junction between PbHfO3 and Ba0.5Sr0.5Zr0.75Sn0.25O3, pseudomorphic on KTaO3(001) by an ML model of a dielectric-dependent hybrid + spin-orbit coupling (remark: this method failed a lab check) => valence band offset ΔEv (positive if lower in Ba0.5Sr0.5Zr0.75Sn0.25O3) 1.2 eV
a-Co52Y24Fe20Si4 (at.%) by ML-r2SCAN (remark: a learned potential made the glass) => energy of formation 0.0 eV atom⁻¹
non-crystalline Si0.66Al0.34O0.3N1.02 by ML-r2SCAN (remark: a learned potential made the glass) => total dielectric constant (electronic + ionic) 9
film of Mo (110) on Li2O (110) by ML-r2SCAN+rVV10 with HSE06 band edges => electron Schottky barrier 2.9 eV
KLi2Ba3Cu2Po2S6 in Cmm2 by ML-r2SCAN => bulk elastic modulus 40 GPa
Zr (0001) contact to monolayer PtS2 by ML-r2SCAN+rVV10 => unrelaxed interfacial cleavage energy 5.2 J/m^2
Sn4SiO10 in P2_1, no. 4 by ML-r2SCAN+rVV10 => shear modulus μ 102 GPa
H17C12S5N8 in P21/c by ML-r2SCAN+rVV10 => estimated energy gap 1.8 eV